All values below are estimates from a machine-learned model of what the named method would give, not calculations or measurements. Some random noise has been added.

The short answer is that the ML-r2SCAN relaxed work of adhesion for the Pd(001)/ZrO2(110) (polar orthorhombic hafnia structure) boundary decorated with Zr at 2.7 atoms per nm² (remark: not checked against measurements) is about 1.7 J/m2.
In the ML-r2SCAN description of the interface between Pd(001) and rock salt-type NbN(001) containing N at 0.15 monolayer coverage (remark: not checked against measurements), the relaxed work of separation (cost per unit area of detaching the film, with the impurity on the more favourable face) is 2.1 J/m2.
The ML-r2SCAN+rVV10 prediction for the film-substrate work of separation (including relaxation, with the impurity remaining on the surface where it is more stable) of an overlayer of Sn(100) on MoSi-ended A15-type Mo3Si(001) with 8.4e14 atoms/cm² of S at the buried interface (remark: this method has passed no lab check, and failed one on pairs that react) is 0.19 J/m2.
For Co(0001) on baddeleyite-type HfO2(111) with F at a dose of 1.4e15 cm^-2 where the two meet (remark: not checked against measurements), ML-r2SCAN gives the relaxed film-substrate work of separation as 0.4 J/m².
We report the ML-r2SCAN+rVV10 work of separation for Ag(111) bonded to spinel-type MgAl2O4(001) with a sheet density of 2.3e14 Zr atoms per cm² in between (remark: this method failed a lab check: a work of adhesion's change between two substrates) as 1.03 J/m2.
In the ML-r2SCAN+rVV10 description of rutile-type IrO2(110) covered first with S at 2/3 monolayer coverage and then with Cu3Au(111) (remark: this method has passed no lab check, and failed one on pairs that react), the work of separation after relaxation is 1.1 J/m2.
The predicted impurity-modified work of separation for Mo-ended SrMoO3(001) (cubic perovskite structure) covered first with 8.8 atoms of N per square nanometre and then with Sb(0001) (remark: not checked against measurements), using ML-r2SCAN, is 0.0 J/m².
For Au(111)/PdSi(111) (MnP structure) with 4.5 Cl atoms per square nanometre between film and substrate (remark: this method has passed no lab check, and failed one on pairs that react), the ML-r2SCAN+rVV10 relaxed work of separation (cost per unit area of detaching the film, with the impurity on the more favourable face) is 0.7 J/m².
For the relaxed interfacial work of separation for an interface holding 0.88 ML of B between Sb(0001) and cubic perovskite-type KMgF3(110) (remark: this method failed a lab check: a work of adhesion's change between two substrates), the ML-r2SCAN+rVV10 value is 0.3 J/m2.
Based on ML-r2SCAN+rVV10, the work of separation after relaxation for Sb(0001)/MoO2(010) (tugarinovite structure) with an amount of F equivalent to 0.43 ML between film and substrate (remark: this method has passed no lab check, and failed one on pairs that react) is estimated at 0.5 J/m².
The ML-r2SCAN functional places the relaxed separation work (lower of the values for leaving the impurity on the film or on the substrate) for a layer of Pd(111) on a substrate of tugarinovite-type MoO2(-101) with 3/4 ML of Al sandwiched between them (remark: not checked against measurements) at about 1.6 J/m².
For a system consisting of W(110) on rock salt-type TaN(001) with Mn at an areal density of 10.4 nm^-2 between them (remark: this method has passed no lab check, and failed one on pairs that react), the ML-r2SCAN+rVV10 relaxed work of separation (cost per unit area of detaching the film, with the impurity on the more favourable face) is 4.4 J/m².
